Estimates, from a fitted model

Eu2Ge2O7 has an ML-estimated Young modulus that is 117 GPa. The ML-estimated cell parameter c exhibited by Li2SnF6 (R-3) is 9.81 Å. Inset: Pb2Ga3NdO8; ML-estimated energy of formation = -2.2 eV/atom. FeSb2S0.01Te0.99 is characterized by an ML-estimated band-gap energy of 0.38 eV. Short answer: ML-estimated melting point of Cs2SBr6 is 849 K. This thesis concerns Na2PHO4, which has an ML-estimated elastic stiffness c_11 of 81 GPa. cubic V3Ir0.52Co0.48 (space group No. 223) has an ML-estimated Young's modulus E that is 290 GPa. Figure 3. Structure of AgInGeSe4, whose ML-estimated bandgap is 1.59 eV.